Estimates from a network trained on simulations for real and hypothetical materials (not calculations):

formula  space group  case  functional  remark  result
Pnma TlF3(010) on R-3c Al2O3(0001)  -  -  ML-r2SCAN+rVV10  this method failed a lab check  work per unit area to separate the interface into two free surfaces 1.55 J m⁻²
BaNiAlSi₂  Pnma  -  ML-r²SCAN  -  B0 75 GPa
YAsO₄  I4₁/amd  H interstitial (Hᵢ)  ML-HSE06  further charges may be stable  ε(+1/0) − Ev 4.21 eV
La₆SO₁₂  R3̄  (213̄1) surface plane  ML-r2SCAN+rVV10  -  surface formation energy 0.82 J m⁻²
Ge₂TeS  Pmc2₁  -  ML-r2SCAN+rVV10  -  modulus of rigidity 19.9 GPa
a-Al₂O₃ with a crystalline Ir₃Cu metal gate  -  -  ML-r²SCAN  a learned potential made the glass  work of separation W_sep without relaxation 1.23 J m⁻²
I4/mmm Gd2BiO2(001) on Pnma NiSi(001), fit 3  -  -  ML-r2SCAN+rVV10  this method failed a lab check  work per unit area to separate the interface into two free surfaces 2.79 J m⁻²
AlF₃ (101̄1) on top of cubic ZnS (100)  -  -  ML-r2SCAN+rVV10  this method failed a lab check  work per unit area to separate the interface into two free surfaces 0.89 J m⁻²
Ni alloyed with Tl (T = 850 K)  -  -  ML-r²SCAN  -  grain boundary segregation free energy -0.96 eV
SnO monolayer contacted by Co (0001)  -  -  ML-r2SCAN+rVV10  -  ideal work of separation (unrelaxed) 1.58 J m⁻²
P6/mmm LaGa2(0001) on R-3m NaHoS2(0001), fit 3  -  -  ML-r2SCAN+rVV10  this method failed a lab check  work per unit area to separate the interface into two free surfaces 0.90 J m⁻²
Ba(PF₆)₂  P1  -  ML-r2SCAN and r2SCAN+rVV10  -  static dielectric constant ε0 4.55